Q: What does ML-r²SCAN give for NaLiNb2Sb2O11 in P1?
A: The static dielectric constant is 24.4.

Q: What does ML-r2SCAN+rVV10 give for glassy Te–Se–S (38 at.% Te, 58 at.% Se and 4 at.% S) (remark: a learned potential made the glass)?
A: The formation energy is 0.11 eV/atom.

Q: What does ML-r²SCAN give for cubic Ta₃Mg in Pm-3m?
A: The average linear thermal expansion coefficient at 300 K is 7.1 10⁻⁶/K.

Task: estimate the ML-r²SCAN result for the monoclinic Ca₂ZnS₃(11-2) surface in C2/m.
Answer: IP 5.22 eV

Task: estimate the ML-r2SCAN+rVV10 with HSE06 band edges result for the single-layer GeSe/CoSi₂(111) interface (remark: this method failed a lab check).
Answer: n-SBH 1.16 eV

Task: estimate the ML-r²SCAN result for triclinic Li₂Ba₂(O₂)₃ in P-1.
Answer: shear modulus of elasticity 28.9 GPa

Task: estimate the ML model of the study of adsorption in HSE06+D4 (starting from r2SCAN's structures) result for the stannite Cu₂ZnSnS₄(102) surface.
Answer: E_ads of CO (HSE06+D4) -0.68 eV

Task: estimate the ML-r²SCAN result for orthorhombic TaRu₆In₅ in Cmmm.
Answer: E_f -0.16 eV/atom